Neural-network predictions for real and hypothetical materials (not calculations)

ML-HSE06 run on YNaCdF6 in P4_2nm finished: predicted band-gap energy = 7.26 eV
ML-HSE06 with spin–orbit coupling run on GaAs/MgSe heterojunction, pseudomorphic on ZnSe(001) (remark: this method failed a lab check) finished: ΔEv (first layer relative to the second layer) = 1.77 eV
ML-HSE06 run on gallium arsenide in P6_3mc, Sn substitutional on Ga (remark: further charges may be stable) finished: charge-state transition level (+/0) referenced to the VBM = 1.34 eV
ML-r2SCAN run on Zr6Cu5Ga in Immm, (013) slab finished: surface energy σ = 1.82 J/m^2
ML-r2SCAN run on ScGa(BO3)2 in R-3, (01-12) surface finished: surface energy σ = 1.07 J/m^2
ML-r2SCAN run on Mg2HgBe2Se5 in I-4m2, (001) surface finished: IP = 5.78 eV
ML-RPBE run on BiCSe in P2_13, (100) slab finished: DFT-RPBE adsorption energy E_ads of C = 4.29 eV
ML-r2SCAN with HSE06 band edges run on ErGaN2 in I-42d, interstitial Ga (remark: further charges may be stable; 4f levels left out) finished: charge-state transition level (+/0) referenced to the VBM = 3.08 eV
ML-r2SCAN run on crystalline WSrN2 deposited on HfSiO4 (remark: a learned potential made the glass) finished: unrelaxed Wad = 1.88 J/m^2
ML-r2SCAN+rVV10 run on RuAl(110)/single-layer SnSe2 finished: work per unit area to rigidly separate the interface = 4.93 J/m^2
ML-HSE06 run on NaSr3Mo2O9 in P6_3/mmc finished: predicted band-gap energy = 1.22 eV
ML-r2SCAN run on BaAuAs in P63/mmc finished: formation energy per atom = -1.08 eV atom⁻¹
ML-r2SCAN run on AgCu2TaTe2Se2 in Cmm2, Te and Ta on each other's sites, charge: 0 finished: formation energy of a close antisite pair = 4.08 eV
ML-r2SCAN with HSE06 band edges run on Ti3Ga on β-Ga2O3(-201) (remark: this method failed a lab check) finished: n-type barrier height = -0.32 eV
ML-HSE06 run on pyrochlore scandium pyrogermanate finished: predicted band-gap energy = 5.55 eV
ML-HSE06 run on Na2CeSbS4 in P2/m finished: predicted band-gap energy = 1.86 eV
ML-r2SCAN+rVV10 run on WFeAl2Si2 in F222, temperature: 300 finished: r2SCAN-BTE orientationally averaged lattice thermal conductivity at 300 K in the isotopically pure limit = 11.5 W/(m·K)
ML-r2SCAN+rVV10 run on TiC(100)/single-layer ZrS3 finished: work per unit area to rigidly separate the interface = 0.43 J/m^2
ML-r2SCAN with hybrid band edges run on amorphous Sc0.6Ge0.4O1.7 on GaN (remark: a learned potential made the glass; this method failed a lab check) finished: electron barrier height = 1.67 eV
ML-r2SCAN run on Cu2CdCaTe4 in I-42m, (001) slab finished: surface energy σ = 0.23 J/m^2
ML-RPBE run on Fe3GeSbPd in C2/m, (40-3) slab finished: DFT-RPBE adsorption energy E_ads of Cl = -0.99 eV
ML-r2SCAN run on WRu in P-3m1 finished: bulk modulus B = 313 GPa
ML-r2SCAN run on Y23Ta13Se51S13 glass (at.%) (remark: a learned potential made the glass) finished: ε(0) = 18.7
ML-r2SCAN with HSE06 band edges run on KNa2BO3 in Pmmn, Be substitutional on B (remark: further charges may be stable) finished: charge-state transition level (0/−) referenced to the VBM = 2.23 eV